Output of a DFT surrogate for materials that may not exist (not simulated directly).

1. Sc0.7Ti0.3ON0.43/GaN: ML-r2SCAN with hybrid band edges (remark: a learned potential made the glass; this method failed a lab check) conduction-band offset ΔEc (Sc0.7Ti0.3O1N0.43 relative to GaN) 0.73 eV
2. carbon dioxide (001) (P4/mmm): ML-r2SCAN+rVV10 surface energy per unit area 0.09 J/m²
3. crystalline AgW in contact with ZrO2: ML-r²SCAN (remark: a learned potential made the glass; this method failed a lab check) effective work function 3.84 eV
4. MgNd2O6Si (R-3): ML-r2SCAN+U shear modulus G 101 GPa
5. 36.1Ga2O3·63.9SiO2 glass: ML-r2SCAN+rVV10 (remark: a learned potential made the glass) energy of formation ΔEf -2.44 eV per atom
6. Ge2Li3Sn (Cmcm): ML-rev-vdW-DF2 E_f -0.28 eV per atom
7. H6IrK2Li (Fm-3m): ML-HSE predicted band-gap energy 4.56 eV
8. Pd4AuRh (P-3): ML-r²SCAN predicted band-gap energy 0.00 eV